Approximate values from a learned model.

Fe₅Li₃Se₁₂ [I4₁/acd]
functional: ML-r2SCAN+U
magnitude of the spin polarization at the Fermi level: 15 %

PtMnSi [P6₃/mmc]
functional: ML-r²SCAN
magnitude of the spin polarization at the Fermi level: 9 %